Estimated by a model fitted to DFT

4H-SiC, silicon-vacancy-assisted migration of silicon-site iodine, 1+ charge state; surrogate r2SCAN meta-GGA; migration barrier 5.6 eV
monoclinic HfO$_2$ (P2$_1$/c, no. 14), pair made of calcium replacing hafnium and arsenic replacing hafnium; ML-estimated HSE06 hybrid DFT; binding energy of the complex (positive means attraction) for (As$_{Hf}$-Ca$_{Hf}$)$^{-}$ from As$_{Hf}^{+}$ + Ca$_{Hf}^{2-}$ 0.89 eV
theta-Al2O3 (C2/m), Sn on Al's site next to interstitial Be; estimated HSE06 hybrid DFT; binding energy of the complex (positive means attraction) for (Sn$_{Al}$-Be$_{i}$)$^{3+}$ from Sn$_{Al}^{+}$ + Be$_{i}^{2+}$ -1.13 eV